orthorhombic La<sub>2</sub>HfO<sub>5</sub> (Pnma), (101) surface plane | ML-r2SCAN+rVV10 | ionization energy: 5.46 eV
monoclinic K<sub>2</sub>InP<sub>2</sub>S<sub>7</sub> (C2/m), (001) surface plane | ML-r2SCAN+rVV10 | ionization energy: 5.43 eV
orthorhombic AlZnPO<sub>4</sub>·H<sub>2</sub>O (Pna2<sub>1</sub>), (110) surface plane | ML-r2SCAN+rVV10 | ionization energy: 6.83 eV
orthorhombic CaBe<sub>2</sub>N<sub>2</sub> (Pnma), (102) surface plane | ML-r2SCAN+rVV10 | ionization energy: 3.43 eV
tetragonal MgF<sub>2</sub> (P4<sub>2</sub>/mnm), (110) surface plane | ML-r2SCAN | ionization energy: 9.29 eV
SrCaLaSbO6 (P-1), (112) surface | ML-r2SCAN | ionization energy: 5.76 eV
trigonal YBiTiO<sub>6</sub> (P312), (11-22) surface plane | ML-r2SCAN | ionization energy: 6.81 eV
LiCaBi (F-43m), (211) surface | ML-r2SCAN | ionization energy: 3.81 eV
monoclinic Cu<sub>2</sub>HfSe<sub>3</sub> (C2/m), (100) surface plane | ML-r2SCAN | ionization energy: 5.10 eV
TaNb2N5 (Cmc21), (110) surface | ML-r2SCAN | ionization energy: 5.83 eV
monoclinic Al<sub>2</sub>InGa<sub>3</sub>C<sub>3</sub>O<sub>3</sub> (C2/c), (20-1) surface plane | ML-r2SCAN+rVV10 | ionization energy: 5.12 eV
orthorhombic Zn<sub>2</sub>AlO<sub>2</sub>N (Pca2<sub>1</sub>), (110) surface plane | ML-r2SCAN | ionization energy: 5.75 eV
orthorhombic BeAlGeN<sub>3</sub> (C222), (101) surface plane | ML-r2SCAN | ionization energy: 5.91 eV
monoclinic K<sub>4</sub>W<sub>3</sub>Mo<sub>3</sub>O<sub>20</sub> (P2<sub>1</sub>/m), (101) surface plane | ML-r2SCAN+U | ionization energy: 6.74 eV
orthorhombic ScNdO<sub>2</sub>Te (Cmcm), (010) surface plane | ML-r2SCAN+rVV10 (remark: 4f levels left out) | ionization energy: 5.91 eV
CdAlAsSe (Pca21), (010) surface | ML-r2SCAN+rVV10 | ionization energy: 5.54 eV